Learned estimates of DFT results for possibly hypothetical materials:

[ML-r2SCAN] LaZn4 (space group Cmmm): predicted band gap = 0.00 eV